Surrogate-model predictions

Nb5Se4 (100) on Ti3B4 (001); ML-r²SCAN+rVV10; ideal work of separation (W_sep) 1.7 J/m^2